Machine-learning estimates, not calculations

Within ML-predicted r2SCAN+rVV10, Li(110) on MgWO4(−111) (wolframite structure) (remark: this method failed a lab check: a work of adhesion's change between two substrates) is found to have a work of separation of 1.68 J m-2. Within ML-predicted r2SCAN+rVV10, Fd-3m YIr2(111) on Pm-3m PrMg(100) is found to have a work of separation of 3.33 J m-2. Within ML-predicted r2SCAN+rVV10, Be(0001) on V-ended VB2(0001) (aluminium diboride structure) (remark: this method has passed no lab check, and failed one on pairs that react) is found to have a work of separation of 4.8 J m-2. BaHI(001) [P4/nmm] grown on BaSe(100) [Fm-3m] was studied in ML-predicted r2SCAN+rVV10, where its work of separation equals 0.34 J m-2. an Al(111) coating on anatase-structured TiO<sub>2</sub>(101) was studied in ML-predicted r2SCAN+rVV10 (remark: this method failed a lab check: a work of adhesion's change between two substrates), where its work of separation equals 1.01 J m-2. Be(10-10) [P6<sub>3</sub>/mmc] grown on InSb(110) [F-43m] was studied in ML-predicted r2SCAN+rVV10 (remark: this method failed a lab check: work of separation), where its work of separation equals 1.15 J m-2. Within ML-predicted r2SCAN+rVV10, DyH<sub>2</sub>(110) [Fm-3m] grown on K<sub>2</sub>O(110) [Fm-3m] (remark: this method failed a lab check: work of separation) is found to have a work of separation of 1.01 J m-2. Pd(111) on TaN(10−11) (ε-TaN structure) was studied in ML-predicted r2SCAN+rVV10 (remark: this method has passed no lab check, and failed one on pairs that react), where its work of separation equals 3.58 J m-2.